{"compound": "NASICON-type O₁₂P₃RbZr₂", "method": "ML-DFT-HSE06", "estimated Eg [eV]": 6.45}
{"compound": "orthorhombic CsH₂O₄P", "space_group": "#43", "method": "ML-DFT-r2SCAN", "static k value": 5.90}
{"compound": "orthorhombic SrRuO₃(010)/cubic ZnS(110), lattice match 2", "method": "ML-r2SCAN+rVV10", "remark": "this method failed a lab check", "interface separation energy [J m⁻²]": 1.07}
{"compound": "orthorhombic B₁₀Ca₂Ni (0 4 1)", "space_group": "#55", "method": "ML-DFT-r2SCAN", "E_vac − EF [eV]": 4.09}
{"compound": "tetragonal B₈Ba₅C₃Mn₃ (0 0 1)", "space_group": "#129", "method": "ML-r2SCAN+rVV10", "surface energy per unit area [J m⁻²]": 0.36}
{"compound": "IrO₂(110)/monolayer WSi₂N₄ contact", "method": "ML-r2SCAN+rVV10 with HSE06 band edges", "remark": "this method failed a lab check", "n-type Schottky barrier height [eV]": 2.16}
{"compound": "amorphous Ge38Sb38W24 oxide", "method": "ML-r2SCAN+rVV10", "remark": "a learned potential made the glass", "volumetric mass density [g/cm^3]": 5.08}
{"compound": "Hg2CdS3", "space_group": "C2", "system": "Mn on Cd's site, in the growth that favours it most", "method": "ML-r2SCAN+rVV10 with HSE06 band edges", "remark": "further charges may be stable", "E_form (EF at midgap) [eV]": 0.00}
{"compound": "Hf4PtP", "space_group": "P4/mcc", "system": "(100) surface", "method": "ML-DFT-r2SCAN", "surface energy per unit area [J m⁻²]": 2.03}
{"compound": "Zr4CoNiBi2", "space_group": "Pm", "method": "ML-PBEsol with spin–orbit coupling", "bulk resistivity at room temperature [μΩ·cm]": 114}
{"compound": "Ba2MnO4", "space_group": "I4/mmm", "system": "(001) surface", "method": "ML-DFT-r2SCAN", "ionization potential (IP) [eV]": 3.00}
{"compound": "trigonal Nb₂O₆Pd", "space_group": "#162", "method": "ML-DFT-r2SCAN", "static k value": 36.9}